Machine-learning estimates, not calculations

estimated HSE06 run on tungstenite (WS2) (P63/mmc), Ba on W's site next to Sn on W's site (remark: shallow levels aren't counted) finished: energy of the -2/-3 transition above the valence band top = 1.39 eV